formula; functional; remark; Schottky barrier to the conduction band [eV]
Rh2Si/CdS(000-1) contact; ML-r2SCAN with HSE06 band edges; this method failed a lab check; 0.46
MgY on 3C-SiC(001); ML-r2SCAN with HSE06 band edges; this method failed a lab check; 0.35
PtGe2/Ga2AsSb(110) contact; ML-r2SCAN with HSE06 band edges; this method failed a lab check; 0.27
HfIr3/InAs(001) contact; ML-r2SCAN with HSE06 band edges; this method failed a lab check; -0.31